Estimates for ideal, clean interfaces

## NiAs(10-10) [P6_3/mmc] on K(110) [Im-3m]
ML-r2SCAN+rVV10 results
work of separation per unit area: 1.3 J/m2

## Ni3Si(111) [Pm-3m] on Rh(111) [Fm-3m]
ML-r2SCAN+rVV10 results
work of separation per unit area: 4.6 J/m2

## TaNi2(001) [I4/mmm] on Ag2SiO3(001) [P2_12_12_1]
ML-r2SCAN+rVV10 results
remark: this method failed a lab check: work of separation
work of separation per unit area: 2.9 J/m2

## Mo2B(001) [I4/mcm] on BN(100) [F-43m]
ML-r2SCAN+rVV10 results
remark: this method failed a lab check: work of separation
work of separation per unit area: 4.5 J/m2

## W5Si3(110) [I4/mcm] on SnSe2(0001) [P-3m1]
ML-r2SCAN+rVV10 results
remark: this method failed a lab check: work of separation
work of separation per unit area: 2.9 J/m2

## P63/mmc Be(0001) on P63/mmc WSe2(0001)
ML-r2SCAN+rVV10 results
remark: this method failed a lab check: work of separation
work of separation per unit area: 0.4 J/m2

## ScNi2(100) [Fd-3m] on CdTe(110) [F-43m]
ML-r2SCAN+rVV10 results
remark: this method failed a lab check: work of separation
work of separation per unit area: 1.8 J/m2

## I4/mcm Ta2Ni(101) on Fm-3m Pt(111)
ML-r2SCAN+rVV10 results
work of separation per unit area: 5.9 J/m2